Estimates, from a fitted model

# ML-estimated band gap [eV]; ML-estimated Debye temperature [K]; ML-estimated shear modulus [GPa]; ML-estimated volume modulus [GPa]
SrLi₂SiS₄ | 4.3 349 25.0 47
Cu₂Sc₂GeSe₆ | 1.1 247 26.9 57
Cd4CsLu5Te12 | 1.4 146 15.3 27
Mg₃Al₂Si₆O₁₈ | 8.8 748 71 160
Cu3W2O9 | 2.4 339 41.5 77
Nb₁.₉₄Ba₀.₀₆Tl₃CuSe₁₂ | 0.9 165 13.2 27
calcium strontium barium arsenide Ca₂Sr₀.₁₃Ba₀.₈₇As₂ | 1.8 246 22.8 36
Zn₃SeO₆ | 3.9 367 34.6 100
Mn0.7Zn0.3GeN2 | 2.6 531 76 160
rubidium cesium tungsten chloride Rb₁.₇Cs₀.₃WCl₆ | 1.7 147 7.2 15
Cd₂AsHO₅ | 3.7 298 27.0 73
TlS₂P | 2.4 155 9.4 18
EuCu₂SiSe₄ (P3₁21) | 2.2 225 23.6 56
Cu₀.₆₃Ag₁.₄₇Zn₁.₀₂Ge₀.₇₇Si₀.₂Se₄ | 1.6 216 20.6 58
Ca₀.₆Sr₂.₄DyRhO₆ | 2.4 418 65 130
zinc chromium gallium selenide Zn₂Cr₄Ga₂Se₁₁ | 1.4 264 27.8 56
lanthanum silver indium oxide La₀.₀₆AgIn₀.₉₄O₂ | 2.9 289 33.1 130
Cu₂.₀₃Pd₁.₀₄Sn₀.₆₆Si₀.₀₇₄₄Ge₀.₂₃₅₆Se₄ (I4̄) | 0.9 226 22.4 63
La₂SnS₄.₉₉Se₀.₀₁ | 1.5 298 34.0 75
zinc antimonide ZnSb₉ | 0.46 192 19.4 39
potassium nickel bromide KNiBr₃ | 2.6 159 8.8 20
ScN₅Ti₃ | 0.9 762 143 230
Te₀.₉Tb₀.₁S₂ | 1.6 186 11.3 19
zinc cadmium phosphide Zn₀.₁₅Cd₂.₈₅P₂ | 0.76 227 24.0 65